Machine-learning estimates, not calculations

ML-r2SCAN+rVV10 predicts that a film of cubic MgRh$_2$O$_4$(110) on rock-salt LiI(110) has a work of separation (WoS) of 1.5 J m-2.
ML-r2SCAN+rVV10 predicts that a film of fcc Cu(100) on cubic AgCl(100) (remark: this method failed a lab check: work of separation) has a work of separation (WoS) of 1.3 J m-2.